Estimated by a model fitted to DFT

formula, symmetry, case, theory, result
C, Fd-3m, Si on C's site next to Zr on C's site, ML-estimated DFT-HSE06, association energy for (Si_C–Zr_C)⁻² from Si_C⁰ + Zr_C⁰ + 2 e⁻ (positive means attraction) -2.33 eV
zinc-blende SiGe, F-43m, "Ag on Ge's site next to interstitial N, an ordered alloy", ML-estimated DFT-HSE06, association energy for (Ag_Ge–N_i)⁰ from Ag_Ge⁰ + N_i⁰ (positive means attraction) 1.04 eV
zinc-blende InP, F-43m, I on P's site next to Ni on In's site, estimated DFT-HSE06, association energy for (I_P–Ni_In)⁺¹ from I_P⁺² + Ni_In⁻¹ (positive means attraction) 1.02 eV
wurtzite BeO, -, H–Zn defect pair (H_i–Zn_Be), ML-estimated DFT-HSE06, "association energy for p-type limit, EF = Ev (positive means attraction) -0.77 eV"
4H-SiC, P63mc, P on Si's site next to interstitial Fe, estimated DFT-HSE06, association energy for neutral pair from neutral constituents (positive means attraction) 0.14 eV
wurtzite AlN, P63mc, vacancy–Br defect pair (v_N–Br_N), estimated DFT-HSE06, association energy for (Br_N–v_N)⁺³ from Br_N⁺² + v_N⁺¹ (positive means attraction) -0.54 eV
fluorite CaF2, -, pair made of the vanadium interstitial and a Si-on-F substitution, ML-predicted DFT-HSE06, association energy for neutral pair from neutral constituents (positive means attraction) 5.24 eV
diamond cubic Si, -, Co–P defect pair (Co_i–P_Si), ML-predicted DFT-HSE06, association energy for neutral pair from neutral constituents (positive means attraction) 0.24 eV